Estimates, from a fitted model

Each compound, then its ML-estimated volume per atom [Å³]
RbMg7 28.0
RbNa5Be7.2Mg0.8O11 11.34
Pr0.95Nd0.05HSO5 [#14] 11.75
LiGeN [#186] 12.29
PH4PtC5S3N 14.91
Tl5Hg2F4Br5 26.0
EuLiAs 22.9
NaNb4Tl3P2S17 23.7
C7H6AgFO3 10.42
KH4Bi4SeN6F3 15.12
Si6Se 20.3
Cs4CuBi2Cl12 31.7
KLi2H4S2NO8 11.09
Ca3Ti3Fe2O12 11.40
Nb2Mg2O7 12.08
EuPd 24.8